Surrogate-model predictions for real and hypothetical materials (not first-principles results):

compound; space group; case; method; remark; result
Zn(0001) on In2O3(110) (bixbyite structure); -; -; ML-r2SCAN+rVV10; this method failed a lab check; ideal work of separation (W_sep) 1.19 J m⁻²
CuNi2Te3; #164; -; ML-r2SCAN meta-GGA; -; bare plasma frequency ω_pl 3.29 eV
Pt with Hf in solid solution (450 K); -; -; ML-r2SCAN meta-GGA; -; Gibbs energy of GB segregation -0.09 eV
amorphous Ti66Zr27Y7 oxide; -; -; ML-r2SCAN+rVV10; a learned potential made the glass; ΔE_f -3.46 eV atom⁻¹
KPbF3; P4/m; -; ML-r2SCAN meta-GGA; -; conduction-band effective mass 0.89 mₑ
MgGaO(BO3); #62; -; ML-r2SCAN+rVV10; -; m_h 3.15 mₑ
Ti4Mn5Al; #123; -; ML-DFT (PBEsol); -; shear modulus G 77 GPa
Hf4GeN3; #194; -; ML-r2SCAN meta-GGA; -; intraband plasma energy at the r2SCAN level 4.97 eV
UHfNb2C4; R3m; -; ML-r2SCAN meta-GGA; without LO-TO splitting; highest optical phonon frequency at Γ 684 cm⁻¹
BaLuCuS3; #63; -; ML-HSE06 hybrid DFT; -; optical permittivity ε_opt 5.68
trigonal CaMg2N2(0001)/monoclinic ZrSe3(001) heterojunction; -; -; ML-r2SCAN+rVV10 with HSE06 band edges; -; VBO (CaMg2N2 − ZrSe3) 0.28 eV
Tl2SbP(112) surface; #115; -; ML-r2SCAN meta-GGA; -; γ_surf 0.24 J m⁻²
Ag with Tl in solid solution (850 K); -; -; ML-r2SCAN meta-GGA; -; Gibbs energy of GB segregation -0.23 eV
glassy Te48Ga31As21; -; -; ML-r2SCAN+rVV10; a learned potential made the glass; mass density 5.28 g/cm^3
Y2IrO5; R3m; (10-14) surface; ML-r2SCAN meta-GGA; -; work function Φ 4.52 eV
Zr3Ni3Sn8Se33; #63; -; ML-r2SCAN+rVV10; -; bare plasma frequency ω_pl 0.84 eV
Sc2Si9C9O4; P3m1; (0001) surface; ML-r2SCAN meta-GGA; -; ionization potential (IP) 6.28 eV
rhombohedral AgInO2(01-12)/cubic Ge(100) heterojunction, coincidence cell 2; -; -; ML-r2SCAN+rVV10 with HSE06 band edges; -; VBO (AgInO2 − Ge) -1.77 eV
CaCo2N2; I4/mcm; -; ML-DFT (PBEsol); -; E_f -0.42 eV atom⁻¹
NaSrP; #216; -; ML-r2SCAN+rVV10; without LO-TO splitting; highest optical phonon frequency at Γ 206 cm⁻¹
bcc V(110) grown on CaFe2O4-type SrY2O4(001); -; -; ML-r2SCAN+rVV10; this method failed a lab check; separation work 1.94 J m⁻²
HfNi2As2; #164; -; ML-r2SCAN meta-GGA; -; bare plasma frequency ω_pl 4.16 eV
As2TeO8(100) surface; #14; -; ML-r2SCAN meta-GGA; -; ionization potential (IP) 9.03 eV
CuRu2O6; C2; -; ML-r2SCAN+U; -; predicted band-gap energy 0.12 eV